a-ZnO-SiO2 (molar ratio 93:7) by ML-DFT (r2SCAN) (remark: a learned potential made the glass) => static dielectric constant ε0 12
amorphous Sb29Ge35Se36 by ML-DFT (r2SCAN) (remark: a learned potential made the glass) => static dielectric constant ε0 27
a-Nb56S44 by ML-DFT (r2SCAN) (remark: a learned potential made the glass) => static dielectric constant ε0 19
amorphous Nb43Ta32Ni25 oxide by ML-DFT (r2SCAN) (remark: a learned potential made the glass) => static dielectric constant ε0 19
a-In2O3–Al2O3–MgO (37.9 mol% In2O3, 23.4 mol% Al2O3, 38.7 mol% MgO) by ML-DFT (r2SCAN) (remark: a learned potential made the glass) => static dielectric constant ε0 12
a-Si0.78B0.22O0.68N0.8 by ML-DFT (r2SCAN) (remark: a learned potential made the glass) => static dielectric constant ε0 5.8
amorphous Se42Sn20Zn20W18 oxide by ML-DFT (r2SCAN) (remark: a learned potential made the glass) => static dielectric constant ε0 11
a-SiO2–Y2O3–P2O5 (71 mol% SiO2, 25.8 mol% Y2O3, 3.2 mol% P2O5) by ML-DFT (r2SCAN) (remark: a learned potential made the glass) => static dielectric constant ε0 9